Learned estimates of DFT results for materials that may not exist.

formula & symmetry & functional & volume [Å³/atom] \\
\hline
monoclinic Cu1 F6 La1 Mg1 & C2/c, no. 15 & ML-r2SCAN+U & 14.1 \\
cubic Al1 Ba1 La3 & Pm3̄m, no. 221 & ML-r²SCAN & 38.5 \\